{"formula": "two-layer titanium (group 64)", "xc": "ML-r²SCAN+rVV10", "remark": "this method failed a lab check", "separation energy per unit area [J/m²]": 0.370}
{"formula": "bilayer GeAs2", "xc": "ML-r²SCAN+rVV10", "remark": "this method failed a lab check", "separation energy per unit area [J/m²]": 0.319}